Estimated by a model fitted to DFT

Formula  Method  Remark  Work of separation [J/m²]
P6322 BaAl2O4(10-10) on P63mc BeO(10-10)  ML-r²SCAN+rVV10  -  1.59
Ti(0001) on a ScNbO4(010) substrate  ML-r²SCAN+rVV10  this method failed a lab check: work of separation  2.91
RbErS2(10-14) on an AlN(11-20) substrate  ML-r²SCAN+rVV10  -  0.84
CuZn(110)–ScN(001) interface  ML-r²SCAN+rVV10  this method failed its lab check  1.24
TaO2(100) on an YSi(111) substrate  ML-r²SCAN+rVV10  -  1.72
Pnma Sr3SiO(100) on I-43d Sc4C3(110)  ML-r²SCAN+rVV10  -  1.56
BiF3(010) on a SrAl4O7(001) substrate  ML-r²SCAN+rVV10  -  1.78
Pm-3n Mo3Si(111) on Pm-3n W(100)  ML-r²SCAN+rVV10  -  5.63
In(110) on a MgSiN2(100) substrate  ML-r²SCAN+rVV10  this method failed a lab check: work of separation  1.14
Ru7B3(10-10) on a MoC(10-10) substrate  ML-r²SCAN+rVV10  -  4.76
Cmcm NiB(010) on P63/mmc SrCuAs(10-10)  ML-r²SCAN+rVV10  this method failed a lab check: work of separation  1.58
PdGa(110) on a Nb5Si3(100) substrate  ML-r²SCAN+rVV10  -  3.44
CsCl(110) on a SrMg2Bi2(0001) substrate  ML-r²SCAN+rVV10  -  0.49
Li(110)–LiTaO3(11−20) interface  ML-r²SCAN+rVV10  this method failed a lab check: a work of adhesion's change between two substrates  1.6
MgAu(110) on a Pd3B(001) substrate  ML-r²SCAN+rVV10  -  2.69
CuPd(110)–KTaO3(110) interface  ML-r²SCAN+rVV10  this method failed a lab check: a work of adhesion's change between two substrates  0.9